Estimates, from a fitted model

For each compound: ML-estimated shear modulus G [GPa]; ML-estimated melting point [K]; ML-estimated formation enthalpy [eV atom⁻¹]; ML-estimated Debye temperature [kelvins]
Mg₄P₂O₉: 58, 1800, -3.05, 668
BaF₃Na: 31, 1300, -3.71, 352
AuPtTi: 70, 1800, -0.67, 276
CoBa₂O₃: 33, 1700, -2.37, 292
Gd₀.₉₄Dy₀.₀₆In₂Rh: 35, 1500, -0.70, 216
Ti₃Si₀.₂₃Sn₀.₇₇C₂: 120, 2400, -0.86, 650
Rb3Pr5O9: 37, 1900, -3.07, 297
hexagonal MoFeHf [P6₃/mmc]: 71, 2000, -0.21, 315
In₀.₈₉Sn₀.₁₁: 6.7, 410, -0.06, 114
Ba₃RhIn₃N₃: 26, 1300, -0.57, 212